ML-r²SCAN gives GaZnBa [C2/m, No. 12] a B/G ratio of 2.05. ML-r²SCAN gives YGeSi [Imma, No. 74] a B/G ratio of 3.35. ML-r²SCAN+U gives CoAl3O6 [R32] a B/G ratio of 1.55. ML-r²SCAN predicts that Rh<sub>2</sub>CoNb [P4/mmm, No. 123] has a B/G ratio of 1.97. ML-r²SCAN predicts that Sn<sub>2</sub>AlPt<sub>2</sub> [P6<sub>3</sub>/mmc, No. 194] has a B/G ratio of 2.86. ML-r²SCAN predicts that Cd4P4S8Br3Cl [I-42m] has a B/G ratio of 2.41. ML-r²SCAN predicts that Au<sub>5</sub>Rh<sub>5</sub>Ta<sub>2</sub>La<sub>4</sub>Ca<sub>4</sub> [Fm-3m, No. 225] has a B/G ratio of 3.16. ML-r²SCAN gives Ga<sub>2</sub>Au<sub>2</sub>Mg<sub>2</sub>Ca [R-3m, No. 166] a B/G ratio of 1.95.